Machine-learning estimates, not calculations

At the surrogate r2SCAN+rVV10 level, tetragonal Y₂BiO₂ (001) grown on hexagonal SrAgP (10-14) (remark: this method failed a lab check: work of separation) shows a work of separation of 1.39 J/m². At the surrogate r2SCAN+rVV10 level, cubic ZrRu (100) grown on tetragonal Nb₅Se₄ (110) shows a work of separation of 2.68 J/m². At the surrogate r2SCAN+rVV10 level, trigonal hafnium ditelluride (0001) grown on hexagonal boron nitride (0001) (remark: this method failed a lab check: work of separation) shows a work of separation of 0.35 J/m². According to surrogate r2SCAN+rVV10, an yttrium (0001) coating on dimolybdenum carbide (110) (remark: this method has passed no lab check, and failed one on pairs that react) has a work of separation of 3.62 J/m². According to surrogate r2SCAN+rVV10, orthorhombic V₃B₄ (112) grown on orthorhombic Ag₂BaSnSe₄ (010) (remark: this method failed a lab check: work of separation) has a work of separation of 1.63 J/m². According to surrogate r2SCAN+rVV10, Fm-3m Fe3Al(110) on I4/mmm WSi2(110) has a work of separation of 4.31 J/m². According to surrogate r2SCAN+rVV10, P6/mmm AlB2(0001) on Fm-3m LaSe(100) has a work of separation of 2.29 J/m². At the surrogate r2SCAN+rVV10 level, tetragonal Cs₂HgO₂ (001) grown on hexagonal potassium antimonide (0001) shows a work of separation of 0.31 J/m². According to surrogate r2SCAN+rVV10, an aluminum (111) coating on graphite-type carbon (0001) (remark: this method failed its lab check) has a work of separation of 0.22 J/m². According to surrogate r2SCAN+rVV10, R-3 ZnSnF6(01-12) on Pnma Sr2Si(001) has a work of separation of 2.33 J/m². According to surrogate r2SCAN+rVV10, cubic gold (110) grown on cubic niobium monoxide (100) has a work of separation of 3.28 J/m². According to surrogate r2SCAN+rVV10, monoclinic Co₂Al₉ (001) grown on tetragonal TaMoN (001) has a work of separation of 2.36 J/m². At the surrogate r2SCAN+rVV10 level, cubic niobium nitride (100) grown on orthorhombic V₃B₄ (112) shows a work of separation of 2.96 J/m². According to surrogate r2SCAN+rVV10, tetragonal zirconium dihydride (101) grown on cubic rubidium bromide (100) (remark: this method failed a lab check: work of separation) has a work of separation of 0.27 J/m². According to surrogate r2SCAN+rVV10, titanium disilicide (001) [Cmcm] grown on cubic tantalum carbide (100) has a work of separation of 1.94 J/m². According to surrogate r2SCAN+rVV10, hexagonal trititanium aluminide (0001) grown on cubic palladium (100) has a work of separation of 5.39 J/m².